Surrogate-model predictions

ML-HSE06 run on θ-aluminum(III) oxide (space group C2/m, no. 12), Nb–Ga complex (Nb_Al–Ga_Al) finished: E_bind (positive if bound) for Ga_Al⁰ + Nb_Al⁺² -> (Ga_Al-Nb_Al)⁺² = -0.02 eV
ML-estimated HSE06 run on rutile SnO2 (space group P42/mnm), Mg on Sn's site next to Ni on Sn's site finished: E_bind (positive if bound) for Fermi level at the conduction band minimum = -1.42 eV
surrogate HSE06 run on monoclinic hafnium(IV) oxide, S–As complex (S_O–As_Hf) finished: E_bind (positive if bound) for As_Hf⁻¹ + S_O⁰ -> (As_Hf-S_O)⁻¹ = 1.16 eV
ML-estimated HSE06 run on wurtzite ZnO (space group P63mc), Cu on Zn's site next to Sr on Zn's site finished: E_bind (positive if bound) for Cu_Zn⁰ + Sr_Zn⁰ -> (Cu_Zn-Sr_Zn)⁰ = 0.11 eV
ML-estimated HSE06 run on diamond cubic Si (space group Fd-3m), N on Si's site next to Pd on Si's site finished: E_bind (positive if bound) for N_Si⁰ + Pd_Si⁰ -> (N_Si-Pd_Si)⁰ = 1.55 eV
ML-HSE06 run on m-zirconium(IV) oxide, W–Lu complex (W_Zr–Lu_Zr) finished: E_bind (positive if bound) for Lu_Zr⁻¹ + W_Zr⁺¹ -> (Lu_Zr-W_Zr)⁰ = 0.33 eV
surrogate HSE06 run on romarchite (tin(II) oxide), Si–F complex (Si_O–F_O) finished: E_bind (positive if bound) for neutral defects = 0.26 eV
ML-predicted HSE06 run on B1 magnesium monoxide, Be–Ga complex (Beᵢ–Ga_O) finished: E_bind (positive if bound) for Ga_O⁻¹ + Beᵢ⁰ -> (Ga_O-Beᵢ)⁻¹ = 1.07 eV
surrogate HSE06 run on HfSiO4 (space group I41/amd), Sr on Si's site next to Zn on Hf's site finished: E_bind (positive if bound) for Sr_Si⁻² + Zn_Hf⁻² -> (Sr_Si-Zn_Hf)⁻⁴ = -0.86 eV
ML-estimated HSE06 run on zinc-blende cadmium(II) telluride, I–Cu complex (I_Te–Cu_Cd) finished: E_bind (positive if bound) for Fermi level at the conduction band minimum = 0.49 eV
surrogate HSE06 run on wurtzite gallium mononitride (space group P6₃mc, no. 186), N–Be complex (Nᵢ–Beᵢ) finished: E_bind (positive if bound) for neutral defects = 3.25 eV
ML-HSE06 run on wurtzite aluminium nitride, N–W complex (Nᵢ–W_Al) finished: E_bind (positive if bound) for neutral defects = 3.79 eV
surrogate HSE06 run on alpha-quartz silicon(IV) oxide, C–Y complex (Cᵢ–Y_Si) finished: E_bind (positive if bound) for Fermi level in the middle of the gap = 1.68 eV
ML-estimated HSE06 run on cubic diamond (carbon), Cl–As complex (Cl_C–As_C) finished: E_bind (positive if bound) for neutral defects = 3.54 eV
ML-HSE06 run on β-trisilicon tetranitride, Sb–In complex (Sb_Si–In_Si) finished: E_bind (positive if bound) for In_Si⁻¹ + Sb_Si⁺¹ -> (In_Si-Sb_Si)⁰ = 0.51 eV
surrogate HSE06 run on monoclinic InGaZnO₄ (indium gallium zinc oxide) (space group P2/m, no. 10), Y–Lu complex (Y_Zn–Lu_Zn), ordered alloy structure finished: E_bind (positive if bound) for Fermi level in the middle of the gap = -0.2 eV
ML-HSE06 run on CaF2 (space group Fm-3m), Cu on Ca's site next to Ti on Ca's site finished: E_bind (positive if bound) for Cu_Ca⁻³ + Ti_Ca⁰ -> (Cu_Ca-Ti_Ca)⁻³ = 0.72 eV
ML-estimated HSE06 run on monoclinic ordered Hf₀.₅Zr₀.₅O₂ (space group Pc, no. 7), W–Fe complex (W_Zr–Fe_Hf), ordered alloy structure finished: E_bind (positive if bound) for neutral defects = 3.11 eV
surrogate HSE06 run on rutile GeO2 (space group P42/mnm), Te on O's site next to interstitial H finished: E_bind (positive if bound) for neutral defects = 0.23 eV
ML-HSE06 run on 4H-carborundum, vacancy–Br complex (V_Si–Br_Si) finished: E_bind (positive if bound) for Br_Si⁻¹ + V_Si⁻² -> (Br_Si-V_Si)⁻³ = 1.68 eV
estimated HSE06 run on zinc-blende SiGe (space group F-43m), O on Ge's site next to Pd on Ge's site, an ordered alloy finished: E_bind (positive if bound) for Fermi level at the valence band maximum = 0.44 eV
ML-estimated HSE06 run on diamond-cubic Ge (space group Fd-3m), interstitial Be next to interstitial O finished: E_bind (positive if bound) for Fermi level at the conduction band minimum = 0.67 eV
ML-estimated HSE06 run on zinc-blende GaAs (space group F-43m), Te on As's site next to Ti on Ga's site finished: E_bind (positive if bound) for neutral defects = 0.15 eV
surrogate HSE06 run on Si2N2O (space group Cmc21), Ga on Si's site next to N on O's site finished: E_bind (positive if bound) for neutral defects = 0.91 eV